a-Hf0.75Ta0.15Sr0.1O1.975 / ML-r2SCAN with HSE06's shift (remark: a learned potential made the glass; this method failed a lab check) / estimated Tauc gap: 5.14 eV